Task: estimate the ML-r²SCAN with HSE06 band edges result for Hf3Ge2 on GaN(0001) (remark: this method failed a lab check).
Answer: Schottky barrier Φn 0.43 eV

Q: What does ML-r²SCAN with HSE06 band edges give for ScPd3 on AlGaN2(0001) (remark: this method failed a lab check)?
A: The Schottky barrier Φn is 2.18 eV.

Q: What does ML-r²SCAN with HSE06 band edges give for a ScPd3/O-terminated diamond(110) Schottky contact (remark: this method failed a lab check)?
A: The Schottky barrier Φn is 3.53 eV.

Task: estimate the ML-r²SCAN with HSE06 band edges result for V3Ge on BeTe(001) (remark: this method failed a lab check).
Answer: Schottky barrier Φn 2.06 eV

Q: What does ML-r²SCAN with HSE06 band edges give for a LaB6/β-Ga2O3(001) Schottky contact (remark: this method failed a lab check)?
A: The Schottky barrier Φn is 0.01 eV.

Q: What does ML-r²SCAN with HSE06 band edges give for a ScAu/6H-SiC(000-1) Schottky contact (remark: this method failed a lab check)?
A: The Schottky barrier Φn is 1.19 eV.

Q: What does ML-r²SCAN with HSE06 band edges give for a LaPt5/BAs(001) Schottky contact (remark: this method failed a lab check)?
A: The Schottky barrier Φn is 1.42 eV.

Task: estimate the ML-r²SCAN with HSE06 band edges result for a MgAu/AlGaN2(10-10) Schottky contact (remark: this method failed a lab check).
Answer: Schottky barrier Φn 2.16 eV